Estimates, from a fitted model

ML-estimated band gap [eV]:
Tl0.05Na1.95In2GeS6: 3.12
Ce0.76Sr0.24O2: 3.14
NaLu7S11: 2.68
SrTa0.8Sb0.2O2N: 2.26
LiGe2Sb3: 0.34
NaNbSiO5: 4.13
Cs2In3CuTe6 (C2/c, no. 15): 1.28
Sm3InTe6: 0.83
Ge4H2Ni5O14 (Pbca): 3.57
ZnAl4As3.9Sb0.1Se: 2.11
EuV2PrO8: 2.93
Rb4(ZrTe5)3: 0.90
Y2VNiO6: 1.19
NaS0.8Se0.2 (P-62m, no. 189): 1.99
Ir0.5Sn0.5O2: 1.31
KMnI3: 3.45
Bi1.36Sb0.64Te2S: 0.30
Cu6SiS5Cl: 2.32
MnZn2CrO6: 1.70
K2LiP3H8O13: 7.27
Ba6LaB3S12: 3.18
Cd0.7Ba0.3O: 2.72
GaAs0.83P0.17: 1.63
InSb0.98As0.02: 0.17